amorphous Ge0.22Si0.05As0.1Se0.63 by ML-HSE06 (remark: a learned potential made the glass) => predicted Eg (without band tails) 2.28 eV
C14H10CdN2O5 (P2/c) by ML-r²SCAN+rVV10 => CBM effective mass 6.8 m₀
TiAl on H-terminated diamond(111) by ML-r²SCAN with HSE06 band edges (remark: this method failed a lab check) => ΦBn 4.81 eV
Li5GeSe2 (I4/mmm), (001) surface by ML-RPBE => DFT (RPBE) adsorption energy for H* 0.62 eV
Li3Ni2SbO6 (C2/m) by ML-r²SCAN+U => heat of formation -1.83 eV/atom
Tl10Sn5H30S18O12 (Cm) by ML-r²SCAN+rVV10 => CBM effective mass 0.66 m₀
Cd2OSe (I-42d), (102) surface, from the bulk band edges by ML-r2SCAN => ionization energy 5.85 eV
Ti6O (C2/m), (11-1) surface by ML-PBEsol => surface energy σ 2.29 J m-2
La4SiTeS2 (P2/m) by ML-HSE06 => predicted bandgap energy 0.00 eV
CdGaSbS (R3m) by ML-r²SCAN+rVV10 => effective hole mass 0.299 m₀
amorphous Ta46Si32Ti12Ge10 oxide by ML-r2SCAN (remark: a learned potential made the glass) => DC dielectric constant 10.8
TiN(100) contact to PbI2 monolayer by ML-r²SCAN+rVV10 => rigid work of separation 0.40 J m-2
P42/nmc HfO2(100) on Imma BaAg2(011) by ML-r²SCAN+rVV10 (remark: this method failed a lab check) => work of separation 1.25 J m-2
Mn2IrAl (Pmn2_1), (010) surface by ML-PBEsol => surface energy σ 2.50 J m-2
MgAlCrTe4 (P-1) by ML-r2SCAN => effective hole mass 0.60 m₀
junction between Zn0.5Cd0.5Se0.9375Te0.0625 and In0.625Al0.125Ga0.25As, pseudomorphic on GaSb(001) by ML-HSE06 with spin–orbit coupling (remark: this method failed a lab check) => conduction band offset of In0.625Al0.125Ga0.25As with respect to Zn0.5Cd0.5Se0.9375Te0.0625 -0.33 eV